ML estimates for real and hypothetical materials (not calculations):

Crystal	Theory	Remark	φBn [eV]
Cd(0001)/monolayer ZrS2 junction	ML-r2SCAN+rVV10 with HSE06 band edges	this method failed a lab check	0.27